Machine-learning estimates for real and hypothetical materials (not simulated directly)

[ML-r²SCAN+rVV10] SnS monolayer/Cu₃Au (111): unrelaxed W_sep = 1.0 J m-2
[ML-r²SCAN+rVV10] P21/m HfS3(001) on Fddd Sc2Se3(001) (remark: this method failed a lab check): interface separation energy = 0.3 J m-2